Surrogate-model predictions

At the ML-estimated HSE06 level, the (Be_Si–H_C) defect complex in 4H-carborundum (P6_3mc) shows a pair binding energy for E_F at the CBM (isolated defects minus complex) of -1.25 eV. According to estimated HSE06, the (W_Ga–Y_Ga) defect complex in zincblende gallium monoarsenide has a pair binding energy for (W_Ga–Y_Ga) (q = +2) from W_Ga (q = +2) + Y_Ga (q = 0) (isolated defects minus complex) of 0.07 eV. At the ML-estimated HSE06 level, the (Se_O–Cu_i) defect complex in monoclinic hafnium(IV) oxide (P2_1/c) shows a pair binding energy for (Se_O–Cu_i) (q = -1) from Se_O (q = 0) + Cu_i (q = -1) (isolated defects minus complex) of 0.9 eV.